Estimates for ideal, clean interfaces

[ML-predicted r2SCAN+rVV10] hexagonal Zr2InN(0001)/tetragonal HfSiO4(100) interface (remark: this method failed a lab check: work of separation): work of separation = 2.01 J/m²
[ML-predicted r2SCAN+rVV10] rhombohedral Ba3V2O8(01-12)/rhombohedral KLaTe2(10-14) interface: work of separation = 0.55 J/m²
[ML-predicted r2SCAN+rVV10] Cd(0001) on VSi2(11−21) (C40 structure) (remark: this method has passed no lab check, and failed one on pairs that react): work of separation = 1.36 J/m²
[ML-predicted r2SCAN+rVV10] rhombohedral LaCuO3(10-14)/orthorhombic LaGaO3(100) interface (remark: this method failed a lab check: work of separation): work of separation = 2.71 J/m²